Neither calculated nor measured, every value below is a machine-learned model's estimate of what the named method would find. Some random noise has been added.

The short answer is that the ML-predicted HSE06 binding energy (neutral pair relative to its separate neutral parts, positive if bound) for the first-neighbour pair formed by Hf at an interstitial site and an interstitial B atom in HfSiO4 (I41/amd) is 0.9 eV.
The ML-predicted r2SCAN prediction for the interfacial dopant segregation energy of Ge at a site normally held by Si at the boundary between Si(001) and a film of Mo (remark: an idealized interface) is about 0.21 eV.
ML-predicted r2SCAN predicts the bulk-to-interface transfer energy (dopant energy at the best interface site minus that in the semiconductor) for a single Sc interstitial located at the Ge(001)/amorphous AlLaO3 boundary (remark: an idealized interface; a learned potential made the glass) to be -5.1 eV.
For the Pb(111)/B-ended VB2(0001) (aluminium diboride structure) interface with H impurities at 2.9e14 cm⁻² (remark: not checked against measurements), the relaxed adhesion energy (work per area to split the interface, minimized over which surface keeps the impurity) expected from ML-predicted r2SCAN is 0.9 J/m².
This section concerns the Al(111)/CrB-type VB(101) stack with an amount of N equivalent to 0.35 ML between the layers (remark: this method has passed no lab check, and failed one on pairs that react), whose interfacial work of separation in ML-predicted r2SCAN+rVV10 is 2.6 J/m².
Within ML-predicted r2SCAN+rVV10, the separation energy per unit area (after relaxation, impurity kept on the side that minimizes the energy) for the NiAl(110)/Si-ended CoSi(111) (FeSi structure) interface after the addition of 3.0 atoms of Cl per square nanometre (remark: this method has passed no lab check, and failed one on pairs that react) comes to 1.4 J/m².
The ML-predicted HSE06 functional places the binding energy (drop in energy from two distant neutral defects to one neutral pair) for Te occupying one F site paired with the Cu-on-Ca substitution at nearest-neighbour distance in CaF2 (Fm-3m) at 3.8 eV.
For the Sb(0001)/Ta2Si(101) (CuAl2 structure) boundary decorated with 13.3 atoms of B per square nanometre (remark: not checked against measurements), the separation energy per unit area (after relaxation, impurity kept on the side that minimizes the energy) expected from ML-predicted r2SCAN is 0.4 J/m².
ML-predicted HSE06 | one Al atom in an interstitial position immediately neighbouring substitutional Sr in Si | binding energy (separated minus paired, all defects neutral) | 3.06 eV
